Surrogate-model predictions

formula, symmetry, system, functional, remark, result
metallic rhodium (Rh), #225, "Rh-vacancy-assisted migration of Rh-site Lu, fcc", estimated r2SCAN, -, migration barrier 2.1 eV
CuAu-I ordered In0.5Ga0.5As, -, "nearest-neighbor F_As–V_Ga pair, ordered alloy structure", surrogate HSE06, shallow levels aren't counted, E(−1/0) - E_VBM 0.17 eV
ZB indium(III) phosphide, -, nearest-neighbor Fe_In–P_In pair, ML-estimated HSE06, -, binding energy Eb (> 0 is attractive) for Fe_In′ + P_In× → (Fe_In–P_In)′ 0.19 eV
diamond-cubic Ge, Fd-3m, In on Ge's site next to Zn on Ge's site, ML-HSE06, shallow levels aren't counted, E(−3/−2) - E_VBM 0.61 eV
ferroelectric orthorhombic hafnium dioxide, -, nearest-neighbor B_Hf–Sc_Hf pair, estimated HSE06, shallow levels aren't counted, E(−4/−3) - E_VBM 5.65 eV
monoclinic zirconium oxide, #14, nearest-neighbor F_O–Cr_i pair, estimated HSE06, shallow levels aren't counted, E(+2/+3) - E_VBM 2.52 eV
4H-carborundum, -, nearest-neighbor Mg_Si–Ni_i pair, ML-HSE06, -, binding energy Eb (> 0 is attractive) for Mg_Si′ + Ni_i• → (Mg_Si–Ni_i)× 1.97 eV
zinc-blende gallium(III) antimonide, -, nearest-neighbor Nb_Ga–W_Ga pair, estimated HSE06, -, binding energy Eb (> 0 is attractive) for Nb_Ga× + W_Ga′ → (Nb_Ga–W_Ga)′ 0.12 eV
beta-Ga2O3, C2/m, Fe on Ga's site next to Fe on Ga's site, ML-HSE06, -, binding energy Eb (> 0 is attractive) for Fe_Ga′ + Fe_Ga× → (Fe_Ga–Fe_Ga)′ 0.06 eV
antiferrodistortive strontium titanium oxide, -, nearest-neighbor Nb_Sr–Si_Sr pair, ML-predicted HSE06, -, binding energy Eb (> 0 is attractive) for Nb_Sr•• + Si_Sr•• → (Nb_Sr–Si_Sr)•••• 0.12 eV
wurtzite gallium(III) nitride, -, nearest-neighbor Li_i–Ni_i pair, surrogate HSE06, -, binding energy Eb (> 0 is attractive) for Fermi energy at mid-gap -0.06 eV
wurtzite aluminium nitride, #186, nearest-neighbor P_N–Y_Al pair, surrogate HSE06, shallow levels aren't counted, E_CBM - E(+4/+5) 5.59 eV
elemental silicon-I, -, nearest-neighbor C_i–K_i pair, estimated HSE06, -, binding energy Eb (> 0 is attractive) for C_i′ + K_i• → (C_i–K_i)× 1.1 eV
disilicon dinitride oxide (Si2N2O), #36, "P_i diffusion, orthorhombic, +3 charge state", estimated HSE06, -, migration barrier 1.34 eV
diamond (carbon), -, nearest-neighbor Cl_C–Si_C pair, ML-HSE06, -, binding energy Eb (> 0 is attractive) for Cl_C• + Si_C× → (Cl_C–Si_C)• 0.36 eV
α-aluminium oxide, #167, nearest-neighbor C_O–Lu_Al pair, ML-predicted HSE06, -, binding energy Eb (> 0 is attractive) for C_O••• + Lu_Al× → (C_O–Lu_Al)••• 0.72 eV
bixbyite In2O3, Ia-3, N on O's site next to Nb on In's site, ML-estimated HSE06, shallow levels aren't counted, E(+5/+6) - E_VBM 0.42 eV
beta-trisilicon tetranitride, -, Si on the N site next to the vanadium interstitial, estimated HSE06, -, binding energy Eb (> 0 is attractive) for Si_N• + vanadium_i•• → (Si_N–vanadium_i)••• -0.3 eV
zinc-blende SiGe, F-43m, "F on Si's site next to Sn on Ge's site, an ordered alloy", estimated HSE06, -, binding energy Eb (> 0 is attractive) for F_Si•• + Sn_Ge× → (F_Si–Sn_Ge)•• 0.59 eV
indium gallium zinc oxide (InGaZnO4), #10, "nearest-neighbor Sc_Ga–Si_In pair, ordered alloy structure", ML-predicted HSE06, -, binding energy Eb (> 0 is attractive) for Fermi energy at the conduction band edge 0.17 eV
2H-molybdenum(IV) sulfide, -, nearest-neighbor Sn_Mo–Zn_Mo pair, ML-estimated HSE06, -, binding energy Eb (> 0 is attractive) for Sn_Mo′ + Zn_Mo′ → (Sn_Mo–Zn_Mo)′′ 0.26 eV
cubic scandium(III) oxide, -, nearest-neighbor N_O–Re_Sc pair, ML-predicted HSE06, -, binding energy Eb (> 0 is attractive) for N_O′ + Re_Sc′ → (N_O–Re_Sc)′′ 0.29 eV
cubic boron nitride, -, nearest-neighbor Ag_B–N_B pair, ML-HSE06, -, binding energy Eb (> 0 is attractive) for Ag_B′ + N_B• → (Ag_B–N_B)× 2.84 eV
alpha-quartz silicon dioxide, #154, nearest-neighbor Ge_Si–Te_O pair, surrogate HSE06, shallow levels aren't counted, E(+1/+2) - E_VBM 0.93 eV
α-quartz GeO2, P3121, As on O's site next to Mg on Ge's site, surrogate HSE06, shallow levels aren't counted, E(−2/−1) - E_VBM 4.82 eV
yttrium aluminum garnet (Y3Al5O12), #230, "Ru_i diffusion, garnet, +2 charge state", estimated r2SCAN, -, migration barrier 1.43 eV
alpha-stannous oxide, -, nearest-neighbor As_O–B_Sn pair, surrogate HSE06, -, binding energy Eb (> 0 is attractive) for As_O′ + B_Sn• → (As_O–B_Sn)× 1.19 eV
alpha-calcium difluoride, -, nearest-neighbor N_F–Be_i pair, surrogate HSE06, -, binding energy Eb (> 0 is attractive) for neutral pair from neutral constituents 8.41 eV
gallium(III) phosphide (GaP), #216, "As_i diffusion, zinc-blende, -1 charge state", ML-predicted HSE06, -, migration barrier 0.89 eV
gallium(III) arsenide (GaAs), #216, "Ga-vacancy-assisted migration of Ga-site Re, zinc-blende, -4 charge state", ML-predicted r2SCAN, -, migration barrier 2.12 eV
zincite (zinc(II) oxide), -, nearest-neighbor As_O–Sn_Zn pair, ML-HSE06, -, binding energy Eb (> 0 is attractive) for As_O′ + Sn_Zn•• → (As_O–Sn_Zn)• 1.59 eV
zinc telluride (ZnTe), #216, "S_i diffusion, zinc-blende, -2 charge state", ML-estimated r2SCAN, -, migration barrier 1.2 eV